orthorhombic BaIn₂Se₄ [Pnma], at 300 K
functional: ML-r²SCAN+rVV10
lattice thermal conductivity κl in the absence of isotopic disorder: 1.34 W/mK